Estimates for ideal, clean interfaces

Pnma NiSi(001) on Immm Na2PtO2(011) was studied in surrogate r2SCAN+rVV10 (remark: this method failed a lab check: work of separation), where its interfacial work of separation equals 0.92 J/m².